Estimates, from a fitted model

ML-estimated C33 [GPa]
Zr0.75Pr0.25 = 120
Pt0.99Pd0.08Se1.97Te0.03 = 38
tetragonal Cl2 Ni1 S2 Sr2 (#139) = 77
Y0.98Bi0.02MnO3 = 280
Mn1 Sb1 Se1 = 74
Bi1 K1 Li1 O4 = 78
F2 = 11
Si2N = 180
CdCrO2 = 240
O4 Pb2 Ru1 = 140
Dy6 O18 Sb4 W1 = 180
MnGa2 = 210
O14 Si3 Tl1 V3 = 100
Fe17 Ge31 = 270
tetragonal Be1 Hf2 (#92) = 180
Fe1 O3 Se1 = 140